Surrogate-model predictions

GdNbO4(110) with an AgTcO4(101) overlayer by ML-predicted r2SCAN+rVV10 → work of separation W_sep 1.42 J/m2
ZrSi(010) with a Pd7Se4(100) overlayer by ML-predicted r2SCAN+rVV10 → work of separation W_sep 2.75 J/m2
Sc3InN(110) with a TaB2(10-11) overlayer by ML-predicted r2SCAN+rVV10 → work of separation W_sep 2.41 J/m2
R32 Ni3Se2(10-11) on P4/mbm V3B2(100) by ML-predicted r2SCAN+rVV10 → work of separation W_sep 3.46 J/m2
Zr(0001) with a Pa(101) overlayer by ML-predicted r2SCAN+rVV10 → work of separation W_sep 3.43 J/m2
CrSb(0001) with a PtSn(10-10) overlayer by ML-predicted r2SCAN+rVV10 → work of separation W_sep 1.73 J/m2
Fm-3m Rb2Te(111) on Fm-3m Rb2S(111) by ML-predicted r2SCAN+rVV10 → work of separation W_sep 0.23 J/m2
Ca2Si(100) with a Sb2Te(0001) overlayer by ML-predicted r2SCAN+rVV10 (remark: this method failed a lab check: work of separation) → work of separation W_sep 0.84 J/m2
BaSnO3(100) with a Ni2B(110) overlayer by ML-predicted r2SCAN+rVV10 (remark: this method failed a lab check: work of separation) → work of separation W_sep 2.18 J/m2
Sc2C(0001) with a δ-NbN(100) overlayer by ML-predicted r2SCAN+rVV10 → work of separation W_sep 2.53 J/m2
LaB6(111) with a Pd3Sn(111) overlayer by ML-predicted r2SCAN+rVV10 → work of separation W_sep 2.48 J/m2
rhombohedral Al2O3(01-12) with a Ti2GaC(0001) overlayer by ML-predicted r2SCAN+rVV10 (remark: this method failed a lab check: work of separation) → work of separation W_sep 2.54 J/m2
MgS(100) with a BaAg5(11-21) overlayer by ML-predicted r2SCAN+rVV10 (remark: this method failed a lab check: work of separation) → work of separation W_sep 0.62 J/m2
Pm(0001) with a NiB(110) overlayer by ML-predicted r2SCAN+rVV10 → work of separation W_sep 3.35 J/m2
P4/nmm LaOF(101) on P-3m1 La2O2Se(0001) by ML-predicted r2SCAN+rVV10 → work of separation W_sep 1.77 J/m2
P4/mmm CuAu(001) on Pa-3 PtAs2(110) by ML-predicted r2SCAN+rVV10 (remark: this method failed a lab check: work of separation) → work of separation W_sep 2.67 J/m2
Co2B(110) with a MgAu(110) overlayer by ML-predicted r2SCAN+rVV10 → work of separation W_sep 3.01 J/m2
SrZnO2(001) with a Hf3AlN(010) overlayer by ML-predicted r2SCAN+rVV10 (remark: this method failed a lab check: work of separation) → work of separation W_sep 3.27 J/m2
Rb2Te(110) with a RuO2(100) overlayer by ML-predicted r2SCAN+rVV10 (remark: this method failed a lab check: work of separation) → work of separation W_sep 0.81 J/m2
Fd-3m HfW2(100) on P63/mmc Ti3SiC2(0001) by ML-predicted r2SCAN+rVV10 → work of separation W_sep 5.2 J/m2
BeS(100) with a ferroelectric orthorhombic ZrO2(100) overlayer by ML-predicted r2SCAN+rVV10 → work of separation W_sep 2.09 J/m2
cubic GeTe(110) with a NaScO2(10-14) overlayer by ML-predicted r2SCAN+rVV10 → work of separation W_sep 0.4 J/m2
VN(100) with a LaPd3(111) overlayer by ML-predicted r2SCAN+rVV10 → work of separation W_sep 1.85 J/m2
LaRh(010) with a Pt(110) overlayer by ML-predicted r2SCAN+rVV10 → work of separation W_sep 4.13 J/m2